# ML estimates

ML-r2SCAN run on NaInGe2O6 (C2/c) finished: largest phonon band gap = 130 cm^-1
ML-r2SCAN+rVV10 run on Mn2ZrSe6 (manganese zirconium selenide) (C2/m) finished: largest phonon band gap = 4 cm^-1
ML-r2SCAN run on Ca3Ru4Si4 (calcium ruthenium silicide) (I-43m) finished: largest phonon band gap = 54 cm^-1
ML-r2SCAN+rVV10 run on KMnScTe3 (potassium manganese scandium telluride) (Cmcm) finished: largest phonon band gap = 9 cm^-1
ML-r2SCAN+rVV10 run on CuC4OFeH7Cl (C2/m) finished: largest phonon band gap = 1478 cm^-1
ML-r2SCAN+rVV10 run on Cs2CdBr2Cl2 (I4/mmm) finished: largest phonon band gap = 10 cm^-1
ML-r2SCAN+U run on RbBaPuO4 (I4mm) finished: largest phonon band gap = 39 cm^-1
ML-r2SCAN run on NiNb2O6 (nickel niobium oxide) (P2_1/c) finished: largest phonon band gap = 13 cm^-1
ML-r2SCAN+U run on Cs2FeBr4 (Cmmm) finished: largest phonon band gap = 13 cm^-1
ML-r2SCAN+U run on Ba3MnFe8O16 (barium manganese iron oxide) (P-4m2) finished: largest phonon band gap = 31 cm^-1
ML-r2SCAN run on BaLaInO4 (Pca21) finished: largest phonon band gap = 9 cm^-1
ML-r2SCAN run on ScRhAs (scandium rhodium arsenide) (I4/m) finished: largest phonon band gap = 4 cm^-1
ML-r2SCAN run on Ba3AlHf2O9 (P4/n) finished: largest phonon band gap = 95 cm^-1
ML-r2SCAN+U run on NiSeO2 (P1) finished: largest phonon band gap = 87 cm^-1
ML-r2SCAN run on VRhAs (vanadium rhodium arsenide) (P-62m) finished: largest phonon band gap = 3 cm^-1
ML-r2SCAN run on Ce2N2S (P-3m1) finished: largest phonon band gap = 10 cm^-1
ML-r2SCAN run on SrPtF6 (R-3) finished: largest phonon band gap = 224 cm^-1
ML-r2SCAN run on BaTa2O6 (barium tantalum oxide) (P2_1/c) finished: largest phonon band gap = 28 cm^-1
ML-r2SCAN run on Sr(GaH4)2 (P4_2/m) finished: largest phonon band gap = 822 cm^-1
ML-r2SCAN+U run on YMn2S5 (yttrium manganese sulfide) (Pbam) finished: largest phonon band gap = 4 cm^-1
ML-r2SCAN+rVV10 run on Ca5Cr2TeSe7 (C2/c) finished: largest phonon band gap = 3 cm^-1
ML-r2SCAN run on Gd2TiS5 (gadolinium titanium sulfide) (Pnma) finished: largest phonon band gap = 7 cm^-1
ML-r2SCAN+rVV10 run on CdGa2SnAs3P (P4/nmm) finished: largest phonon band gap = 38 cm^-1
ML-r2SCAN+rVV10 run on Cu2CdSnTe3Se (Cm) finished: largest phonon band gap = 7 cm^-1